Estimated by a model fitted to DFT

Within ML-hybrid DFT (HSE06), a pair made of gallium-site boron and gallium-site phosphorus (B_Ga–P_Ga) in monoclinic Ga2O3 is found to have a binding energy (B_Ga^0 + P_Ga^0 → (B_Ga-P_Ga)^0, isolated defects minus complex) of 0.46 eV.
Within surrogate hybrid DFT (HSE06), a pair made of a substitutional arsenic impurity and interstitial manganese (As_Ge–Mn_i) in α-Ge (remark: shallow levels aren't counted) is found to have a (+2/+1) level relative to the valence band maximum of 0.3 eV.
Within ML-hybrid DFT (HSE06), Sb on Al's site next to Zr on Al's site in wurtzite AlN in P63mc (remark: shallow levels aren't counted) is found to have a (+1/0) level relative to the valence band maximum of 4.16 eV.
Germanium interstitial migration in rhombohedral AlLaO3 (q = 0) was studied in surrogate hybrid DFT (HSE06), where its migration barrier equals 1.05 eV.
Within ML-estimated hybrid DFT (HSE06), Cd on W's site next to interstitial N in 2H-WS2 in P63/mmc (remark: shallow levels aren't counted) is found to have an acceptor ionization energy (0/-1) of 0.36 eV.
Within surrogate hybrid DFT (HSE06), a pair made of zinc-site phosphorus and an indium vacancy defect (P_Zn–v_In) in ZnGaInO4 in P2/m (modeled as an ordered alloy) is found to have a binding energy (P_Zn^+3 + v_In^-3 → (P_Zn-v_In)^0, isolated defects minus complex) of 3.05 eV.
Within estimated hybrid DFT (HSE06), a pair made of oxygen-site silicon and hafnium-site strontium (Si_O–Sr_Hf) in ZrHfO4 in Pc (modeled as an ordered alloy) is found to have a binding energy (Fermi energy at mid-gap, isolated defects minus complex) of 2.08 eV.
Within ML-estimated hybrid DFT (HSE06), a pair made of aluminum-site tin and aluminum-site titanium (Sn_Al–Ti_Al) in corundum (Al2O3) is found to have a binding energy (Sn_Al^+1 + Ti_Al^0 → (Sn_Al-Ti_Al)^+1, isolated defects minus complex) of 0.09 eV.
Within estimated DFT (r2SCAN), Fe migration by the interstitial mechanism in Sc2O3 in Ia-3 (bixbyite, charge 0) is found to have a migration barrier of 0.84 eV.
A pair made of hafnium-site molybdenum and hafnium-site zirconium (Mo_Hf–Zr_Hf) in monoclinic HfO2 in P21/c was studied in surrogate hybrid DFT (HSE06) (remark: shallow levels aren't counted), where its (+1/0) level relative to the valence band maximum equals 3.23 eV.
Within ML-predicted hybrid DFT (HSE06), a pair made of interstitial carbon and interstitial manganese (C_i–Mn_i) in rock-salt MgO is found to have a binding energy (C_i^+2 + Mn_i^+2 → (C_i-Mn_i)^+4, isolated defects minus complex) of -1.08 eV.
Within ML-hybrid DFT (HSE06), Pt migration by the interstitial mechanism in GeO2 in P3121 (α-quartz, charge +1) is found to have a migration barrier of 0.72 eV.
Within estimated hybrid DFT (HSE06), a pair made of gallium-site germanium and interstitial sodium (Ge_Ga–Na_i) in wurtzite GaN is found to have a binding energy (Fermi energy at mid-gap, isolated defects minus complex) of -0.47 eV.
Within estimated DFT (r2SCAN), selenium interstitial migration in α-quartz SiO2 (q = -2) is found to have a migration barrier of 0.61 eV.
Within ML-DFT (r2SCAN), nitrogen-vacancy-assisted migration of nitrogen-site bromine in zinc-blende BN (q = -1) is found to have a migration barrier of 7.5 eV.
A pair made of silicon-site aluminum and silicon-site indium (Al_Si–In_Si) in 3C-SiC in F-43m was studied in ML-hybrid DFT (HSE06), where its binding energy (Fermi energy at the conduction band edge, isolated defects minus complex) equals -0.49 eV.